Estimates, from a fitted model

ML-estimated highest phonon frequency [cm^-1]:
Ni1.91Bi0.09O, 500
F3Gd2N, 500
C2GeNiO5, 1600
Fe3Pt2Se2, 270
F6FeKZn, 600
Cl6Cs2NNa, 620
Na2FeSe4, 290
Al3BaH12Na, 1800